## amorphous SiO<sub>2</sub>/HfO<sub>2</sub> gate stack with 75% Ga–25% Th oxide dipole layer
ML-r²SCAN results
remark: a learned potential made the glass; this method failed a lab check; the HfO2 is largely crystalline
threshold-voltage change (ΔV<sub>TH</sub>): 0.017 V